A fitted model's guesses for real and hypothetical materials.

We ran ML-DFT (r2SCAN) on a (010)-oriented surface of Bi3GaS6 [No. 13] and found that its ionization potential is 5.88 eV. We ran ML-DFT (r2SCAN) on a (01-12)-oriented surface of Mg3Na2F8 [No. 166] and found that its ionization potential is 8.02 eV. We ran ML-DFT (r2SCAN) on a (101)-oriented surface of TlGaSe2 (thallium gallium diselenide) [No. 15] and found that its ionization potential is 5.39 eV. We ran ML-DFT (r2SCAN) on the (20-1) surface of Ba2O2(O2) [C2/m] and found that its ionization potential is 4.37 eV. We ran ML-DFT (r2SCAN) on a (10-2)-oriented surface of Cu2SiO4 [No. 13] and found that its ionization potential is 6.20 eV. When a (110)-oriented surface of LiInTe2 (lithium indium telluride) [No. 122] is calculated with ML-r2SCAN+rVV10, the ionization potential is 5.80 eV. We ran ML-r2SCAN+rVV10 on a (110)-oriented surface of AlN (aluminum nitride) [No. 216] and found that its ionization potential is 5.92 eV. We ran ML-r2SCAN+rVV10 on a (001)-oriented surface of ZrGdF7 [No. 4] and found that its ionization potential is 10.25 eV. When a (10-2)-oriented surface of RbCs2AsO3 [No. 11] is calculated with ML-DFT (r2SCAN), the ionization potential is 2.84 eV. When a (131)-oriented surface of ordered Ti0.5Zr0.5O2 [No. 35] is calculated with ML-DFT (r2SCAN), the ionization potential is 7.48 eV. When a (11-1)-oriented surface of FeVO4 (iron vanadate) [No. 13] is calculated with ML-DFT (r2SCAN), the ionization potential is 7.21 eV. We ran ML-DFT (r2SCAN) on the (010) surface of KO3 [P21/c] and found that its ionization potential is 5.09 eV.